Machine-learning estimates, not calculations

Within ML-estimated r2SCAN+rVV10, Zr$_{3}$Te(110) on a Sr(10$\bar{1}$1) substrate is found to have a work of separation of 1.7 J/m^2.
I4/mmm Pt2Si(112) on Fm-3m Pt(100) was studied in ML-estimated r2SCAN+rVV10, where its work of separation equals 3.85 J/m^2.
TaRu(101) on a VTc(111) substrate was studied in ML-estimated r2SCAN+rVV10, where its work of separation equals 4.62 J/m^2.
Fm-3m Co(100) on Fm-3m Rh2P(100) was studied in ML-estimated r2SCAN+rVV10, where its work of separation equals 4.42 J/m^2.